Please note that all values here are machine-learned estimates of the indicated method's results, not actual calculations or measurements. Some random noise has been added.

For Pt(111) on Ta3N5(110) (pseudobrookite structure) with 13.3 atoms/nm² of B between them (remark: not checked against measurements), the work of adhesion (energy per area to part the interface into relaxed surfaces, leaving the impurity where the energy is lower) expected from surrogate r2SCAN is 1.7 J/m².
For the Au(001)/SiO2(110) (rutile structure) stack with H at 3/4 monolayer coverage between the layers (remark: not checked against measurements), the interfacial work of separation (both surfaces relaxed, impurity retained by the one that binds it more strongly) expected from surrogate r2SCAN is 0.1 J/m².
Applied to YVO4(100) (zircon structure) covered first with F at 2.00 monolayer coverage and then with Bi(0001) (remark: this method failed a lab check: a work of adhesion's change between two substrates), surrogate r2SCAN+rVV10 gives the separation energy per unit area (after relaxation, impurity kept on the side that minimizes the energy) as about 0.59 J/m2.
The surrogate r2SCAN+rVV10 prediction for the relaxed work of separation (impurity left on the energetically preferred surface) of the Au(111)/rock salt-type VC(001) interface with a sheet density of 8.2e14 C atoms per cm² (remark: this method has passed no lab check, and failed one on pairs that react) is 0.77 J/m2.
Method: surrogate r2SCAN+rVV10; property: relaxed work of separation (impurity left on the energetically preferred surface); structure: Sr-ended SrMoO3(001) (cubic perovskite structure) covered first with H at 0.13 monolayer coverage and then with Cu(111) (remark: this method has passed no lab check, and failed one on pairs that react); value: about 1.3 J/m2.
Note that the surrogate r2SCAN+rVV10 work of separation after relaxation for La2O3(0001) (A-type sesquioxide structure) coated with Cr(110), with S impurities at 1.4e15 cm⁻² at the boundary (remark: this method failed a lab check: a work of adhesion's change between two substrates) is about 0.7 J/m2.
System: a layer of Ba(110) on a substrate of Co2Si-type Ni2Si(100) with a sheet density of 4.8e14 N atoms per cm² sandwiched between them (remark: not checked against measurements); functional: surrogate r2SCAN; impurity-modified work of separation: 1.17 J/m².
With the surrogate r2SCAN functional, the film-substrate work of separation (including relaxation, with the impurity remaining on the surface where it is more stable) for rutile-type MgF2(100) coated with Ga(010), with H at a dose of 2.7e14 cm^-2 at the boundary (remark: not checked against measurements) works out to 0.1 J/m2.
Method: surrogate r2SCAN+rVV10; property: film-substrate work of separation (including relaxation, with the impurity remaining on the surface where it is more stable); structure: Ag(111) deposited over O impurities at 6.6e14 cm⁻² on TiSi-ended Mn5Si3-type Ti5Si3(10-11) (remark: this method has passed no lab check, and failed one on pairs that react); value: about 1.1 J/m2.
If surrogate r2SCAN+rVV10 is used for the Au(001)/IrSi(011) (MnP structure) junction incorporating S at 6.0 atoms per nm² (remark: this method has passed no lab check, and failed one on pairs that react), the resulting relaxed film-substrate work of separation is 1.1 J/m².
Within surrogate r2SCAN+rVV10, the work of separation (relaxed, with the impurity staying on whichever surface gives the lower energy) for the interface between Cu(001) and Al-ended 211 MAX-type V2AlC(0001) containing an amount of P equivalent to 0.50 ML (remark: this method has passed no lab check, and failed one on pairs that react) comes to 2.2 J/m².
Modelling W-ended WC(0001) (tungsten carbide structure) covered first with 0.86 ML of N and then with Bi(0001) (remark: this method has passed no lab check, and failed one on pairs that react) with surrogate r2SCAN+rVV10, one finds that the interfacial work of separation (both surfaces relaxed, impurity retained by the one that binds it more strongly) is 0.9 J/m2.
Estimated relaxed separation work (lower of the values for leaving the impurity on the film or on the substrate) for Sn(100) on δ-MoN-type MoN(0001) with 11.5 atoms of H per square nanometre trapped beneath the film (remark: not checked against measurements) (surrogate r2SCAN): 0.4 J/m².
